Neural-network predictions (not first-principles results)

When TlFeOSe(101) (Pnma) (from the bulk band edges) is calculated with ML-r²SCAN, the ionization potential is 5.02 eV.

We ran ML-r²SCAN on Ga4SiS4(100) (Pa-3) (from the bulk band edges) and found that its ionization potential is 6.19 eV.

When CaZr4(VO4)6(0001) (R-3) (from the bulk band edges) is calculated with ML-HSE06, the ionization potential is 8.85 eV.

We ran ML-HSE06 on dibismuth tetroxide(001) (P21/c) (from the bulk band edges) and found that its ionization potential is 6.69 eV.

When Ag2ZnRuO4(11-2) (P2/m) (from the bulk band edges) is calculated with ML-r²SCAN, the ionization potential is 4.95 eV.

We ran ML-r²SCAN on the (131) surface of Zn6SeS5 (C2/m) (from the bulk band edges) and found that its ionization potential is 5.61 eV.

We ran ML-HSE06 on the (01-2) surface of FeSc8V7O32 (P1) (from the bulk band edges) and found that its ionization potential is 8.32 eV.

We ran ML-HSE06 on α-SrGe(PO4)2(100) (from the bulk band edges) and found that its ionization potential is 5.66 eV.